Machine-learning estimates, not calculations

- cubic LaRh2(100)/TiO2(112) [I41/amd]: surrogate r²SCAN+rVV10 (remark: this method failed a lab check: work of separation) interfacial work of separation 1.84 J/m^2
- cubic Laves phase YRh2(100)/tetragonal Nb3Si(100): surrogate r²SCAN+rVV10 interfacial work of separation 4.01 J/m^2
- cubic ZrN(100)/trigonal SrMg2Sb2(10-11): surrogate r²SCAN+rVV10 (remark: this method failed a lab check: work of separation) interfacial work of separation 0.87 J/m^2
- AlB2-type ThNi2(0001)/cubic GaN(111)A: surrogate r²SCAN+rVV10 (remark: this method failed a lab check: work of separation) interfacial work of separation 4.2 J/m^2